- Rb$_{2}$TeS (R3m, rhombohedral): ML-r²SCAN+rVV10 (remark: without LO-TO splitting) highest phonon wavenumber at q = 0 (without LO–TO splitting) 310 cm⁻¹
- Ta2TeO8 (C2/m): ML-r2SCAN (remark: without LO-TO splitting) highest phonon wavenumber at q = 0 (without LO–TO splitting) 942 cm⁻¹
- LiGeSbO$_{5}$ (Cc, monoclinic): ML-r²SCAN+rVV10 (remark: without LO-TO splitting) highest phonon wavenumber at q = 0 (without LO–TO splitting) 892 cm⁻¹
- Ag2MgSiTe4 (I-4): ML-r²SCANh (remark: without LO-TO splitting) highest phonon wavenumber at q = 0 (without LO–TO splitting) 342 cm⁻¹
- PtO$_{5}$ (Cmcm, orthorhombic): ML-r²SCAN+rVV10 (remark: without LO-TO splitting) highest phonon wavenumber at q = 0 (without LO–TO splitting) 1149 cm⁻¹
- LiFe$_{6}$Ge$_{6}$ (Immm, orthorhombic): ML-r2SCAN (remark: without LO-TO splitting) highest phonon wavenumber at q = 0 (without LO–TO splitting) 343 cm⁻¹
- TlAgZn$_{14}$S$_{16}$ (Imm2, orthorhombic): ML-r2SCAN (remark: without LO-TO splitting) highest phonon wavenumber at q = 0 (without LO–TO splitting) 349 cm⁻¹
- Na$_{6}$Fe$_{3}$(PO$_{4}$)$_{4}$ (P-42m, tetragonal): ML-r²SCAN+U (remark: without LO-TO splitting) highest phonon wavenumber at q = 0 (without LO–TO splitting) 1130 cm⁻¹
- cadmium dibromide (R-3m, rhombohedral): ML-r²SCAN+rVV10 (remark: without LO-TO splitting) highest phonon wavenumber at q = 0 (without LO–TO splitting) 172 cm⁻¹
- Ca$_{2}$AlSnAs (P2$_{1}$/m, monoclinic): ML-r²SCAN+rVV10 (remark: without LO-TO splitting) highest phonon wavenumber at q = 0 (without LO–TO splitting) 373 cm⁻¹
- PtHfP4 (C2): ML-HSEsol (remark: without LO-TO splitting) highest phonon wavenumber at q = 0 (without LO–TO splitting) 482 cm⁻¹
- LiMgPS4 (Pna21): ML-r2SCAN (remark: without LO-TO splitting) highest phonon wavenumber at q = 0 (without LO–TO splitting) 567 cm⁻¹